GdTa (P-3c1)
functional: ML-r²SCAN
resistivity ρ at 300 K: 87 μΩ cm